{"compound": "Sc3Cu6Rh5", "space_group": "Immm", "method": "ML-r2SCAN meta-GGA", "estimated bandgap [eV]": 0.00}
{"compound": "Hf3O4", "space_group": "P21/m", "method": "ML-r2SCAN meta-GGA", "estimated bandgap [eV]": 0.00}